{"compound": "Ba₄Sn₃O₁₀", "space_group": "No. 139", "system": "Hᵢ, at the chemical potential limit most favorable to the defect", "method": "ML-r2SCAN with HSE06 band edges", "remark": "further charges may be stable", "formation energy at the VBM for charge state +1 [eV]": -1.6}
{"compound": "CaThNb₂O₈", "space_group": "No. 5", "system": "Nbᵢ, at the chemical potential limit most favorable to the defect", "method": "ML-r2SCAN with HSE06 band edges", "remark": "further charges may be stable", "formation energy at the VBM for charge state +1 [eV]": -0.6}
{"compound": "ordered Cd₀.₅Zn₀.₅S", "space_group": "No. 115", "system": "Cd(Zn), at the chemical potential limit most favorable to the defect", "method": "ML-r2SCAN with HSE06 band edges", "remark": "further charges may be stable", "formation energy at the VBM for charge state +1 [eV]": 0.3}
{"compound": "silver gallium telluride", "space_group": "No. 122", "system": "Hᵢ, at the chemical potential limit most favorable to the defect", "method": "ML-r2SCAN+rVV10 with HSE06 band edges", "remark": "further charges may be stable", "formation energy at the VBM for charge state +1 [eV]": 1.3}
{"compound": "W3Te2Se4", "space_group": "P-6m2", "system": "interstitial Cu, in the growth that favours it most", "method": "ML-r2SCAN+rVV10 with HSE06 band edges", "remark": "further charges may be stable", "formation energy at the VBM for charge state +1 [eV]": 0.6}
{"compound": "bismuth(III) telluride", "space_group": "No. 12", "system": "Sb(Te), at the chemical potential limit most favorable to the defect", "method": "ML-r2SCAN+rVV10 with HSE06 band edges", "remark": "further charges may be stable", "formation energy at the VBM for charge state +1 [eV]": 0.6}
{"compound": "ScSiTe₃", "space_group": "No. 162", "system": "Hᵢ, at the chemical potential limit most favorable to the defect", "method": "ML-r2SCAN+rVV10 with HSE06 band edges", "remark": "further charges may be stable", "formation energy at the VBM for charge state +1 [eV]": 1.0}
{"compound": "Ag₂CdGeTe₄", "space_group": "No. 121", "system": "V(Te), at the chemical potential limit most favorable to the defect", "method": "ML-r2SCAN+rVV10 with HSE06 band edges", "remark": "further charges may be stable", "formation energy at the VBM for charge state +1 [eV]": 2.0}
{"compound": "platinum tetrafluoride", "space_group": "No. 43", "system": "Hᵢ, at the chemical potential limit most favorable to the defect", "method": "ML-r2SCAN with HSE06 band edges", "remark": "further charges may be stable", "formation energy at the VBM for charge state +1 [eV]": -1.0}
{"compound": "Ba₃Al₂F₁₂", "space_group": "No. 58", "system": "Zn(Al), at the chemical potential limit most favorable to the defect", "method": "ML-r2SCAN with HSE06 band edges", "remark": "further charges may be stable", "formation energy at the VBM for charge state +1 [eV]": 0.3}
{"compound": "Y₃ScO₆", "space_group": "No. 36", "system": "Co(Y), at the chemical potential limit most favorable to the defect", "method": "ML-r2SCAN with HSE06 band edges", "remark": "further charges may be stable", "formation energy at the VBM for charge state +1 [eV]": 0.2}
{"compound": "CaCu₂S₂", "space_group": "No. 164", "system": "F(S), at the chemical potential limit most favorable to the defect", "method": "ML-r2SCAN with HSE06 band edges", "remark": "further charges may be stable", "formation energy at the VBM for charge state +1 [eV]": 0.9}